Estimated by a model fitted to DFT

crystal  space group  case  functional  remark  result
GaAs  -  K at the Ga position complexed with the vanadium interstitial  ML-predicted HSE06  -  E_b for neutral defects (energy cost of separating the pair) 2.1 eV
wurtzite GaN  -  one C atom in an interstitial position adjacent to As on the N sublattice  surrogate HSE06  shallow levels aren't counted  transition level for +1/0 relative to the VBM 1.99 eV
4H-SiC  -  nearest-neighbour pair of the S-on-Si substitution and an extra F atom between lattice sites  ML-estimated HSE06  shallow levels aren't counted  transition level above valence band (+1/0) 2.35 eV
tetragonal ZrO2  -  Ge on interstitial sites in charge state +2  ML-estimated r2SCAN  -  migration barrier 1.78 eV
monoclinic HfO2  P21/c  1NN complex of a single Cr interstitial with a single C atom replacing Hf  ML-estimated HSE06  -  binding energy (positive if they attract) (between neutral defects) 2.41 eV
TaN  -  Al_N-V_N pair, WC-type  ML-estimated r2SCAN  -  activation energy for migration 5.23 eV
anatase TiO2  -  1NN complex of Cr at an interstitial site with As at a site normally held by Ti  surrogate HSE06  shallow levels aren't counted  transition level above valence band (+4/+3) 2 eV
ZnS  -  vacancy-assisted Hf on Zn sites (with V_Zn) [0], zinc-blende  ML-estimated r2SCAN  -  migration energy 1.59 eV